Estimated by a model fitted to DFT

Task: estimate the estimated r2SCAN+rVV10 result for an AgScSe2 (0001)/Ge (111) stack.
Answer: work of separation 1.05 J/m²

Q: What does estimated r2SCAN+rVV10 give for Fm-3m LaSe(100) on I4/mmm SrGa4(112)?
A: The work of separation is 1.3 J/m².